Rough figures, taken from calculations and perturbed at random

{"formula": "θ-Al2O3", "case": "H_i-H_i pair", "xc": "approximate HSE06", "distance of the 0/-2 level below the conduction band [eV]": 1.49}
{"formula": "BN", "sg": "F-43m", "case": "C on the N sublattice immediately neighbouring C on the N sublattice", "xc": "approximate HSE06", "depth of the -1/-2 level below the CBM [eV]": 3.56}
{"formula": "monoclinic ZrO2", "case": "vacant O site adjacent to a single Sc atom replacing Zr", "xc": "approximate HSE06", "transition level below conduction band (0/-1) [eV]": 0.78}
{"formula": "2H-AlN", "case": "Ca-on-Al substitution in the first coordination shell of the Ca_Al substitutional defect", "xc": "approximate HSE06", "0/-1 level below the conduction band minimum [eV]": 4.82}
{"formula": "β-Si3N4", "case": "substitutional C on the N site paired with the Ge-on-Si substitution at nearest-neighbour distance", "xc": "approximate HSE06", "0/-1 transition level relative to the CBM (downward) [eV]": 4.01}
{"formula": "HfZrO4", "sg": "Pc", "case": "complex of substitutional lanthanum on the hafnium sublattice and tantalum at a hafnium site, an ordered alloy", "xc": "approximate HSE06", "remark": "some electrons of La_Hf–Ta_Hf(-3) may be the host's own; some electrons of La_Hf–Ta_Hf(-4) may be the host's own", "depth of the -3/-4 level below the CBM [eV]": -0.25}
{"formula": "bixbyite In2O3", "sg": "Ia-3", "case": "single Mg atom replacing In immediately neighbouring the Al-on-In substitution", "xc": "approximate HSE06", "remark": "the host may rearrange around Al_In–Mg_In(+1)", "transition level below conduction band (+1/0) [eV]": 2.25}